Output of a DFT surrogate for known or invented materials (not first-principles results):

Calculations on Ca3La24Co6Pd10 (C2/m) with ML-DFT-r2SCAN yield a bulk modulus divided by modulus of rigidity of 2.71.